Estimated by a model fitted to DFT

delafossite PtCoO$_{2}$(0001)/tetragonal Sr$_{3}$Ti$_{2}$O$_{7}$(001); surrogate r²SCAN+rVV10 (remark: this method failed a lab check: work of separation); work of separation 1.71 J m⁻²
P63/mmc AuSn(0001) on P63/mmc Tl(0001); surrogate r²SCAN+rVV10; work of separation 1.62 J m⁻²
Pm-3m LaPd3(100) on Im-3m Nb(110); surrogate r²SCAN+rVV10; work of separation 4.28 J m⁻²
cubic CsCl(100)/cubic KZnF$_{3}$(100); surrogate r²SCAN+rVV10; work of separation 0.5 J m⁻²
cubic GaAs(100)/tetragonal XeF$_{2}$(101); surrogate r²SCAN+rVV10; work of separation 1.13 J m⁻²
orthorhombic Si$_{2}$N$_{2}$O(110)/cubic BAs(110); surrogate r²SCAN+rVV10; work of separation 1.83 J m⁻²
R-3m RbHoSe2(0001) on Cmm2 V2MoO8(010); surrogate r²SCAN+rVV10; work of separation 0.56 J m⁻²
tetragonal Cu$_{2}$HgSiTe$_{4}$(110)/tetragonal CuGaTe$_{2}$(110); surrogate r²SCAN+rVV10; work of separation 0.68 J m⁻²
I-42d AgGaSe2(110) on P63/mmc LaSeF(10-14); surrogate r²SCAN+rVV10; work of separation 0.66 J m⁻²
orthorhombic Hf$_{3}$AlN(021)/cubic Pd$_{3}$Sn(110); surrogate r²SCAN+rVV10; work of separation 4.18 J m⁻²
trigonal Ta$_{2}$C(01$\bar{1}$1)/tetragonal PtS(112); surrogate r²SCAN+rVV10 (remark: this method failed a lab check: work of separation); work of separation 2.96 J m⁻²
P4/mmm TiAl(101) on P63/mmc MoS2(0001); surrogate r²SCAN+rVV10 (remark: this method failed a lab check: work of separation); work of separation 1.17 J m⁻²
R-3m CuCrO2(1-102) on P63/mmc BN(0001); surrogate r²SCAN+rVV10; work of separation 0.46 J m⁻²
orthorhombic Ag$_{2}$GeO$_{3}$(010)/monoclinic Te$_{2}$O$_{5}$(001); surrogate r²SCAN+rVV10; work of separation 1.11 J m⁻²
cubic LuRh$_{2}$(111)/hexagonal Pd$_{2}$Ge(10$\bar{1}$0); surrogate r²SCAN+rVV10; work of separation 3.47 J m⁻²
P21/c Co2Al9(001) on I-4m2 KGa3(112); surrogate r²SCAN+rVV10 (remark: this method failed a lab check: work of separation); work of separation 1.81 J m⁻²
rhombohedral BaSnF6 (10-10) on top of tetragonal PtS (101); surrogate r²SCAN+rVV10; work of separation 0.5 J m⁻²
face-centered cubic Al(100)/rhombohedral MgB$_{9}$N(0001); surrogate r²SCAN+rVV10 (remark: this method failed a lab check: work of separation); work of separation 2.16 J m⁻²
antifluorite Rh$_{2}$P(111)/tetragonal PaAs$_{2}$(001); surrogate r²SCAN+rVV10; work of separation 2.15 J m⁻²
tetragonal Nb$_{3}$Si(100)/cubic LuS(100); surrogate r²SCAN+rVV10; work of separation 2.43 J m⁻²
cubic BP(111)B/α-Li$_{2}$O(111); surrogate r²SCAN+rVV10; work of separation 1.35 J m⁻²
pyrite CoS$_{2}$(100)/tetragonal Pt$_{2}$Si(112); surrogate r²SCAN+rVV10; work of separation 1.4 J m⁻²
CrB-type NiB(010)/cubic HfO$_{2}$(110); surrogate r²SCAN+rVV10 (remark: this method failed a lab check: work of separation); work of separation 0.98 J m⁻²
hexagonal close-packed Os(10$\bar{1}$0)/cubic GaAs(100); surrogate r²SCAN+rVV10 (remark: this method failed a lab check: work of separation); work of separation 3.04 J m⁻²